crystal, space group, functional, result
Mn12YCu3O24, P-1, ML-HSE06 hybrid DFT, estimated Eg 0.90 eV
orthorhombic HfCoRhCu, Pmmm, ML-r2SCAN meta-GGA, plasma energy 3.55 eV